Machine-learning estimates, not calculations

Within estimated HSE06, P on O's site next to interstitial H in α-quartz SiO2 (remark: shallow levels aren't counted) is found to have a thermodynamic charge transition level (+1/0) from the valence band of 1.95 eV.
Carbon substituting for oxygen paired with a sulfur atom occupying an oxygen site in hexagonal La2O3 was studied in ML-HSE06 (remark: shallow levels aren't counted), where its location of ε(+4/+2) above the valence band edge equals 2.76 eV.
The Sc-on-Si substitution immediately neighbouring P on the Si sublattice in β-Si3N4 (space group P63/m) was studied in ML-estimated HSE06 (remark: shallow levels aren't counted), where its transition level above valence band (+1/0) equals 0.12 eV.
A single Nb atom replacing Hf as a nearest neighbour of Si at a site normally held by O in monoclinic HfO2 was studied in surrogate HSE06 (remark: shallow levels aren't counted), where its -2/-3 charge-state transition energy above the VBM equals 5.14 eV.